Surrogate-model predictions

ML-estimated r²SCAN+rVV10 predicts that a cubic Fe3Al(100)/tetragonal MoSi2(101) junction has a work of separation of 4.21 J/m^2.